Compound, Symmetry, Functional, Compression modulus [GPa]
triclinic PtRuNi3, "P-1, triclinic", ML-r2SCAN, 237
monoclinic Cu5Se3, "P21/c, monoclinic", ML-r2SCAN+rVV10, 64